Machine-learning estimates, not calculations

Q: What does estimated r2SCAN give for Zr migration by the interstitial mechanism in Si (space group Fd-3m) (diamond-cubic, charge +2)?
A: The activation energy for migration is 1.79 eV.

Q: What does ML-r2SCAN give for N(Si) diffusing via V(Si) in NiSi (orthorhombic)?
A: The rate-limiting migration barrier is 1.46 eV.